Surrogate-model predictions

formula, functional, remark, work of separation W_sep [J m-2]
LaNbO4 (110)/CaZn2P2 (0001) interface, estimated r²SCAN+rVV10, -, 0.84
P63/mcm Zr5Al3C(10-11) on Immm RbO(011), estimated r²SCAN+rVV10, this method failed a lab check: work of separation, 1.05
I4/mmm In(110) on Pm-3m VRh3(100), estimated r²SCAN+rVV10, -, 3.23
FeCo (110)/hexagonal La (0001) interface, estimated r²SCAN+rVV10, -, 3.19
AlInP2 (112) [zincblende (110)]/HgF2 (110) interface, estimated r²SCAN+rVV10, -, 2.7
ZrB2 (0001)/YB4 (100) interface, estimated r²SCAN+rVV10, -, 3.21
Fm-3m LaH2(111) on P-3c1 Mg4Ta2O9(0001), estimated r²SCAN+rVV10, this method failed a lab check: work of separation, 0.7
P63/mmc Ta4AlC3(0001) on P42/mnm IrO2(110), estimated r²SCAN+rVV10, -, 4.68
Sc2O2S (0001)/CaMg2Bi2 (0001) interface, estimated r²SCAN+rVV10, -, 0.71
YB2 (11-20)/TiO2 (112) (I41/amd) interface, estimated r²SCAN+rVV10, this method failed a lab check: work of separation, 2.09
PdTe (10-10)/VP (10-10) interface, estimated r²SCAN+rVV10, -, 1.13
P2/c InTaO4(010) on P4/nmm Ba2OTe(001), estimated r²SCAN+rVV10, -, 1.24
CuGaSe2 (110)/TlErS2 (0001) interface, estimated r²SCAN+rVV10, -, 0.19
Ama2 Sr2SnS4(100) on Fm-3m CdF2(110), estimated r²SCAN+rVV10, -, 0.87
Cu2GeTe3 (010)/TiO2 (110) (P42/mnm) interface, estimated r²SCAN+rVV10, this method failed a lab check: work of separation, 0.24
Ti2O (01-11)/Nb3B2 (111) interface, estimated r²SCAN+rVV10, -, 4.39
Fm-3m TiN(100) on P63mc CuI(10-10), estimated r²SCAN+rVV10, this method failed a lab check: work of separation, 0.58
Co2FeAl (110)/Nb5Se4 (100) interface, estimated r²SCAN+rVV10, -, 1.38
Ni (001)/B-terminated ScB2 (0001) (aluminium diboride type) interface, estimated r²SCAN+rVV10, "this method has passed no lab check, and failed one on pairs that react", 5.62
AcOCl (001)/SrN6 (001) interface, estimated r²SCAN+rVV10, -, 0.5
AuSn (10-11)/Zr5Te6 (11-20) interface, estimated r²SCAN+rVV10, -, 1.45
F-43m ZnSe(110) on R-3m NaInSe2(01-12), estimated r²SCAN+rVV10, -, 0.5
Pd13Te3 (100)/Ca4P2O (001) interface, estimated r²SCAN+rVV10, this method failed a lab check: work of separation, 1.99
rhombohedral GeTe (11-20)/Bi2O2Te (112) interface, estimated r²SCAN+rVV10, -, 0.53